| Formula | Space group | Method | Remark | Result |
|---|---|---|---|---|
| Ti5Zn2In (105) surface | I4/mmm | ML-r²SCAN | - | work function 4.1 eV |
| Ta2O5 | Cmmm | ML-r²SCAN | - | energy of formation -3.0 eV/atom |
| junction between SrHfO3 and BaZr0.5Sn0.5O3 (substrate: BiInO3(001)) | - | an ML model of a dielectric-dependent hybrid + SOC | this method failed a lab check | electron barrier from the first layer into the second 0.2 eV |
| molybdenum monocarbide | P-6m2 | ML-r²SCAN | - | mean linear thermal expansion at 300 K 4 ppm/K |